Estimated by a model fitted to DFT

| crystal | theory | work of separation [J/m²] |
|---|---|---|
| film of InTe (110) [Fm3̄m] on PtSi (100) [Pnma] | ML-estimated r2SCAN+rVV10 | 1.41 |
| film of MoO₂ (100) [P2₁/c] on NiS (112̄0) [R3m] | ML-estimated r2SCAN+rVV10 | 0.81 |